Surrogate-model predictions

At the ML-r2SCAN+rVV10 level, a film of Nb₃Sn(110) (Pm-3n) on NaAlF₄(010) (Cmcm) (remark: this method failed a lab check: work of separation) shows a work of separation of 0.48 J/m².
According to ML-r2SCAN+rVV10, a film of CaAg(111) (Cmcm) on RuB₂(100) (Pmmn) has a work of separation of 2.47 J/m².